A fitted model's guesses for real and hypothetical materials

crystal  functional  remark  separation work [J m⁻²]
tetragonal GeO2(101)/hexagonal GaN(10-10) interface  ML-r²SCAN+rVV10  this method failed a lab check  1.39